Learned estimates of DFT results for possibly hypothetical materials (not simulated directly):

crystal & symmetry & method & high-frequency dielectric constant \\
\hline
Mn3Sn2GeAs4P2 & R3 & ML-r2SCANh & 13.5 \\